Surrogate-model predictions

## fcc Cu(111) on a rhombohedral Bi2GeTe4(0001) substrate
ML-predicted r²SCAN+rVV10 results
remark: this method failed a lab check: work of separation
W_sep: 1.07 J/m^2

## film of Ni(111) on V-terminated SrVO3(001)
ML-predicted r²SCAN+rVV10 results
remark: this method has passed no lab check, and failed one on pairs that react
W_sep: 1.8 J/m^2

## P63/mmc C(0001) on Pnma PdGe(111)
ML-predicted r²SCAN+rVV10 results
W_sep: 0.56 J/m^2

## cubic Laves phase MgCu2(110) on a rhombohedral NiS(11-20) substrate
ML-predicted r²SCAN+rVV10 results
W_sep: 2.06 J/m^2

## orthorhombic ScGe(010) on a hexagonal SrAgP(10-10) substrate
ML-predicted r²SCAN+rVV10 results
remark: this method failed a lab check: work of separation
W_sep: 1.02 J/m^2

## tetragonal Si3Ge(110) [diamond structure (100)] on an orthorhombic CaZrO3(100) substrate
ML-predicted r²SCAN+rVV10 results
W_sep: 1.32 J/m^2

## P63/mmc NiSb(10-11) on P63/mmc Ti2GaN(0001)
ML-predicted r²SCAN+rVV10 results
W_sep: 3.84 J/m^2

## cubic BaSnO3(110) on a cubic RuSi(110) substrate
ML-predicted r²SCAN+rVV10 results
W_sep: 2.04 J/m^2